Estimates for ideal, clean interfaces

ML-estimated r2SCAN+rVV10 predicts that P-6m2 ZrTe(10-11) on P4/mmm Ba2Nb5O9(001) has a work of separation of 1.71 J/m².